Predictions of a model fitted to DFT for real and hypothetical materials (not first-principles results).

With ML-r²SCAN+rVV10, we obtain for Re(0001) on SiO2(0001) (quartz type) (remark: this method failed a lab check) an interfacial cleavage energy of 0.33 J/m^2.
Calculations on the Ti-Co-Ga compound TiCo5Ga2 in I4/mmm with ML-DFT (r2SCAN) yield an estimated electronic band gap of 0.00 eV.
Calculations on Hf3ZnGaIr6Rh3 in C2/m with ML-DFT (r2SCAN) yield a G of 114 GPa.
Calculations on SnBiS2F(001) surface in P4/nmm with ML-r²SCAN+rVV10 yield a VBM depth below vacuum of 5.05 eV.
With ML-r²SCAN+rVV10, we obtain for Ba4Ca2ZnCd2As6 in P42/m an effective mass of holes of 0.62 m0.
Calculations on the neutral Rb vacancy in RbCoNp2S4 (rubidium cobalt neptunium sulfide) in Cmcm (rubidium-rich environment) with ML-r²SCAN+rVV10 yield a formation energy of 2.68 eV.
With an ML model of the study of adsorption in HSE06 (starting from r²SCAN+rVV10's structures), we obtain for the (11-20) surface of ZnInAsS in R3m a DFT-HSE06 adsorption energy of atomic hydrogen of 0.51 eV.
Calculations on 1L SnO supported on Al(110) with ML-r²SCAN+rVV10 with HSE06 band edges (remark: this method failed a lab check) yield a barrier height Φ_Bn of 1.63 eV.
Calculations on Co5O4(AsO4) in F-43m with ML-r²SCAN+U yield an E_f of -1.26 eV/atom.
With ML-r²SCAN+rVV10, we obtain for a dilute Ga solute in C in P63/mmc a ΔH_sol (elemental solute reference) of 6.91 eV.
With ML-r²SCAN+U, we obtain for RbLa7Cu16O32 in P2 an estimated electronic band gap of 0.18 eV.
With ML-r²SCAN+rVV10, we obtain for amorphous P54In14Te32 (remark: a learned potential made the glass) a Young's modulus of 31.8 GPa.
Calculations on interstitial O in Ti3SiO8 in P3221 with ML-r²SCAN with HSE06 band edges (remark: further charges may be stable) yield an acceptor level (1-/0) above E_v of 2.96 eV.
With ML-DFT (r2SCAN), we obtain for the Sr-Mg-Zn compound SrMg2Zn3 in P6_422 an ω_p of 3.89 eV.
Calculations on the Ge0.90625Si0.09375/Al0.6875Ga0.3125As0.5P0.5 interface grown on Si0.75Ge0.25(001) with ML-HSE06 with spin–orbit coupling (remark: this method failed a lab check) yield a CBM of Al0.6875Ga0.3125As0.5P0.5 relative to Si0.09375Ge0.90625 of -0.16 eV.
With ML-DFT (r2SCAN), we obtain for S in W at 850 K a ΔG_seg (bulk → GB) of -2.88 eV.
With ML-r²SCAN+rVV10, we obtain for double-layer V2CuSe4 (remark: this method failed a lab check) a reversible work of separation per unit interface area of 0.405 J/m^2.
Calculations on the Pd-Ru-Pt-Rh compound Pd2Ru10Pt3Rh5 in P3m1 with ML-DFT (r2SCAN) yield a room-temperature resistivity of 18.4 micro-ohm cm.
With ML-r²SCAN with HSE06's shift, we obtain for amorphous (ZrO2)0.969(Y2O3)0.031 (remark: a learned potential made the glass; this method failed a lab check) an estimated Tauc gap energy E_T of 5.07 eV.
With ML-DFT (r2SCAN), we obtain for the Ba-Ni-Ag compound Ba8Ni2Ag in C2/m an ω_p of 1.53 eV.
With ML-DFT (r2SCAN), we obtain for Mg and Ti on each other's sites in TiMg2 in Cmmm (charge: 0) a formation energy of a close antisite pair of 0.67 eV.
With ML-HSE06 with spin–orbit coupling, we obtain for Zn0.375Cd0.625S0.0625Se0.9375/Al0.6875Ga0.3125As0.5Sb0.5 on In0.498Ga0.502As(001) (remark: this method failed a lab check) a CBM of Al0.6875Ga0.3125As0.5Sb0.5 relative to Zn0.375Cd0.625S0.0625Se0.9375 of 0.99 eV.
Calculations on amorphous ZnO–In2O3–SnO2 (69.8 mol% ZnO, 18.3 mol% In2O3, 11.8 mol% SnO2) with ML-r²SCAN+rVV10 (remark: a learned potential made the glass) yield an E_form of -1.65 eV/atom.
Calculations on Ba(110) on Ti-terminated 211 MAX-type Ti2GaC(0001) with ML-r²SCAN+rVV10 (remark: this method failed a lab check) yield an interfacial cleavage energy of 1.89 J/m^2.